Surrogate-model predictions

ML-estimated r2SCAN+rVV10 gives cubic BP (100) on top of trigonal SnSe2 (0001) a work of separation of 1.49 J/m².
ML-estimated r2SCAN+rVV10 predicts that R-3 MnTiO3(01-12) on P43212 SiO2(001) has a work of separation of 2.69 J/m².